# Predictions of a model fitted to DFT for possibly hypothetical materials (not first-principles results)

[ML-r2SCAN+rVV10] Ga1 Mg1 Mn1 S6 Si1 Y3(121) (space group Pmmn, orthorhombic): surface energy γ = 0.9 J/m^2
[ML-r2SCAN+rVV10] Fe9 La4 Mn4 Nb4 Os3(2-1-13) (space group R3, rhombohedral): surface energy γ = 2.1 J/m^2